Estimates from a network trained on simulations for materials that may not exist

Zn4MnS5 in P-3m1 by ML-HSE -> refractive index 2.32
spinel CoRh₂O₄ by ML-r2SCAN+rVV10 -> largest atomic moment 2.37 μB
ZrRh6Pt in P4/mmm by ML-r²SCAN -> resistivity times mean free path along worst axis 8.9 ×10⁻¹⁶ Ω m²
trigonal Sc₁₀HgSb₈AuS₈ in P3̄m1, trigonal by ML-r2SCAN+rVV10 -> Poisson ratio 0.317